Estimated by a model fitted to DFT

1. monoclinic ZrO2, O_i defect in the first coordination shell of a single Te atom replacing O: ML-estimated HSE06 pair binding energy at total charge +4 2.51 eV